{"compound": "HfAsPO7 (10-10) surface", "space_group": "P-3", "method": "ML-r2SCAN", "surface energy [J/m²]": 0.9}